# Values estimated by a neural network for materials that may not exist (not simulated directly)

ML-r2SCAN+U gives VUCeO6 in P-31c a widest phononic band gap of 21 cm⁻¹.
ML-r2SCAN meta-GGA gives In4AuIr in P4/mmm a widest phononic band gap of 0 cm⁻¹.